Rough figures, taken from calculations and perturbed at random

HfZrO4 [Pc], C on O's site, an ordered alloy by approximate HSE06 (remark: the host may rearrange around C_O(+6); C_O(+6) may not be converged; the host may rearrange around C_O(+4)) -> (6+/4+) defect level above the top of the valence band 2.45 eV
corundum (Al2O3), hydrogen-germanium pair (H_{i}–Ge_{Al}) by approximate HSE06 -> (-/2-) defect level above the top of the valence band 6.05 eV
ferroelectric orthorhombic HfO2, yttrium-silicon pair (Y_{Hf}–Si_{Hf}) by approximate HSE06 -> (0/-) defect level above the top of the valence band 1.51 eV
zinc-blende GaAs [F-43m], Be on Ga's site next to interstitial H by approximate HSE06 (remark: at or just beyond a band edge in HSE06) -> (0/2-) defect level above the top of the valence band 1.18 eV
monoclinic ZrO2, yttrium-nitrogen pair (Y_{Zr}–N_{O}) by approximate HSE06 -> (3+/+) defect level above the top of the valence band 1.54 eV
β-Si3N4 [P63/m, hexagonal], magnesium dopant on a silicon site (Mg_{Si}) by approximate HSE06 -> (-/2-) defect level above the top of the valence band 1.47 eV
sphalerite ZnSe, chlorine-chlorine pair (Cl_{Se}–Cl_{Se}) by approximate HSE06 (remark: the host may rearrange around Cl_Se–Cl_Se(0)) -> (2+/0) defect level above the top of the valence band 2.34 eV
cubic Y2O3, vacancy-zirconium pair (V_{O}–Zr_{Y}) by approximate HSE06 (remark: at or just beyond a band edge in HSE06) -> (2-/3-) defect level above the top of the valence band 6.06 eV
diamond cubic Si [Fd-3m, cubic], antimony-platinum pair (Sb_{Si}–Pt_{Si}) by approximate HSE06 -> (0/-) defect level above the top of the valence band 1.37 eV
wurtzite ZnO [P63mc, hexagonal], tin-silver pair (Sn_{Zn}–Ag_{Zn}) by approximate HSE06 (remark: at or just beyond a band edge in HSE06) -> (+/0) defect level above the top of the valence band 3.15 eV
B1 MgO, vacancy-nitrogen pair (V_{O}–N_{O}) by approximate HSE06 -> (0/-) defect level above the top of the valence band 3.94 eV
4H-SiC [P63mc, hexagonal], germanium-fluorine pair (Ge_{Si}–F_{C}) by approximate HSE06 -> (0/-) defect level above the top of the valence band 2.99 eV
alpha-quartz SiO2, phosphorus-germanium pair (P_{Si}–Ge_{Si}) by approximate HSE06 (remark: the host may rearrange around Ge_Si–P_Si(-1)) -> (+/-) defect level above the top of the valence band 5.44 eV
zinc-blende ZnS [F-43m], Ag on Zn's site next to interstitial H by approximate HSE06 -> (+/0) defect level above the top of the valence band 0.26 eV
wurtzite GaN [P63mc], Li on Ga's site next to Zn on Ga's site by approximate HSE06 -> (-/2-) defect level above the top of the valence band 1.05 eV
rutile SnO2 [P42/mnm, tetragonal], calcium dopant on a tin site (Ca_{Sn}) by approximate HSE06 -> (+/0) defect level above the top of the valence band -0.12 eV